Output of a DFT surrogate for real and hypothetical materials

[ML-DFT-r2SCAN] Zn2IrY (Cmcm, #63): least unscreened plasma energy over polarisations = 3.28 eV